According to ML-r2SCAN meta-GGA, K$_2$SnTe$_3$O$_{12}$ [R$\bar{3}$m] has a m*$_h$,∥c of 2.16 m_0.

According to ML-r2SCAN+rVV10, CsMgCl$_3$ (cesium magnesium chloride) [Pm$\bar{3}$m] has a lateral contraction ratio ν of 0.244.